A machine-learned model estimated all of the following values to approximate the stated functional; they are not calculations or measurements. Some random noise has been added.

For a single Li interstitial at an interface site in the Pd/Si(111) stack (remark: an idealized interface), the bulk-to-interface segregation energy at the ML-estimated r2SCAN level of theory is about -0.60 eV.
The value we adopt for the ML-estimated HSE06 total binding energy (energy released on assembling the neutral cluster from isolated neutral defects) of a vacancy with one C and three In on neighbouring lattice sites in germanium is 3.0 eV.
For a pair of adjacent defects in SiGe, ordered as zinc blende (the real alloy is random) comprising one Co atom in an interstitial position and the Sn-on-Ge substitution, the pair binding strength (energy by which the neutral pair lies below its separate neutral constituents) at the ML-estimated HSE06 level of theory is 0.1 eV.
Entry for SiGe, ordered as zinc blende (the real alloy is random) containing As occupying one Si site and interstitial O as nearest neighbours: ML-estimated HSE06 defect binding energy (pair and separate parts all uncharged, positive means bound) = 0.67 eV.
For the Nb_Ge substitutional defect and a single Cu atom replacing Si in adjacent positions in the SiGe lattice (remark: all defects neutral), we find the ML-estimated HSE06 binding energy to be 2.0 eV.
We report the ML-estimated HSE06 defect-pair binding energy (all species neutral, positive for attraction) for Sb at a site normally held by Mo directly beside a vacant Mo site in MoS2 (P63/mmc) as 0.7 eV.
ML-estimated HSE06 puts the interstitial detachment energy (cost of moving the added interstitial far from the cluster, all species neutral) for a dopant-vacancy complex of composition Ga3V in silicon with the Au_i defect attached at about 4.47 eV.
